Learned estimates of DFT results

| formula | symmetry | case | method | remark | result |
|---|---|---|---|---|---|
| CaGa$_4$NiPd$_2$ | C2/m | - | ML-r²SCAN | - | free-carrier plasma frequency 5.16 eV |
| LaSc$_{0.25}$Ga$_{0.75}$O$_3$/Ag$_{0.5}$K$_{0.5}$TaO$_3$ heterostructure on a (001) LaGaO$_3$ substrate | - | - | an ML model of a dielectric-dependent hybrid+SOC | this method failed a lab check | hole barrier from LaGa$_{0.75}$Sc$_{0.25}$O$_3$ into K$_{0.5}$Ag$_{0.5}$TaO$_3$ -0.37 eV |
| Mn$_6$SbV | P4/mmm | - | ML-r²SCAN | - | compression modulus 78 GPa |
| ZrRh$_3$(111) (Pm$\bar{3}$m)/NiSi(001) (Pnma) interface | - | - | ML-r2SCAN+rVV10 | this method failed a lab check | work of separation W$_{sep}$ 4.33 J/m^2 |
| a-HfO$_2$–LaTl interface, interfacial oxygen 7 nm⁻² | - | - | ML-r²SCAN | a learned potential made the glass | unrelaxed W$_{ad}$ 3.46 J/m^2 |
| ScIn$_3$ deposited on ZnO(0001) | - | - | ML-r2SCAN with HSE06 band edges | this method failed a lab check | Schottky barrier Φ$_n$ -0.59 eV |
| Zr$_2$Ti$_6$Al$_2$C$_4$N$_3$ | P6$_3$/m | - | ML-r²SCAN | - | electron-phonon resistivity at 300 K 38.2 μΩ cm |
| SrSi$_3$Rh$_4$ | I4mm | neutral missing rhodium atom ($\mathrm{v_{Rh}}$), Rh-rich | ML-r2SCAN+rVV10 | - | defect formation enthalpy ΔH$_f$ 2.31 eV |